Machine-learning estimates, not calculations

When LaCd(110)/neodymium monosulfide (100) is calculated with ML-estimated r2SCAN+rVV10, the separation work is 1.13 J/m2.
When cobalt monoboride (110)/lead sulfide (100) is calculated with ML-estimated r2SCAN+rVV10 (remark: this method failed a lab check: work of separation), the separation work is 1.73 J/m2.
We ran ML-estimated r2SCAN+rVV10 on Pbcn Mo2C(101) on P42/mnm IrO2(100) and found that its separation work is 4.12 J/m2.
When P63/mmc Er(0001) on Cmce CoGe2(110) is calculated with ML-estimated r2SCAN+rVV10, the separation work is 3.61 J/m2.
We ran ML-estimated r2SCAN+rVV10 on Ta₂GaC(0001)/sodium bromide (100) (remark: this method failed a lab check: work of separation) and found that its separation work is 0.48 J/m2.
We ran ML-estimated r2SCAN+rVV10 on Bi₂OS₂(001)/rubidium hydride (100) and found that its separation work is 0.24 J/m2.
We ran ML-estimated r2SCAN+rVV10 on Pm-3m BaZrO3(100) on F-43m NbFeSb(100) and found that its separation work is 1.57 J/m2.
We ran ML-estimated r2SCAN+rVV10 on tin sesquisulfide (001)/Si₂CN₄(100) and found that its separation work is 0.64 J/m2.
When the titanium(0001)–MnP-type nickel germanide (210) interface is calculated with ML-estimated r2SCAN+rVV10 (remark: this method has passed no lab check, and failed one on pairs that react), the ideal work of separation (W_sep) is 3.77 J/m2.
We ran ML-estimated r2SCAN+rVV10 on NaHoS₂(0001)/BaMg₂As₂(0001) and found that its separation work is 0.6 J/m2.
When sodium(110)/scandium trialuminide (100) is calculated with ML-estimated r2SCAN+rVV10, the separation work is 1.03 J/m2.
We ran ML-estimated r2SCAN+rVV10 on Mo₃B₂(100)/Hf₃Si₂(111) and found that its separation work is 4.52 J/m2.
We ran ML-estimated r2SCAN+rVV10 on trigonal lanthanum oxide (011̄1)/AgScSe₂(0001) and found that its separation work is 0.99 J/m2.
When tetragonal molybdenum dioxide (100)/Ti₅Se₄(100) is calculated with ML-estimated r2SCAN+rVV10, the separation work is 1.67 J/m2.
When aluminum diboride (0001)/sodium oxide (111) is calculated with ML-estimated r2SCAN+rVV10 (remark: this method failed a lab check: work of separation), the separation work is 0.59 J/m2.
We ran ML-estimated r2SCAN+rVV10 on the Pt₃Sn(111)–B-terminated aluminium diboride-type magnesium diboride (101̄4) interface (remark: this method has passed no lab check, and failed one on pairs that react) and found that its ideal work of separation (W_sep) is 2.98 J/m2.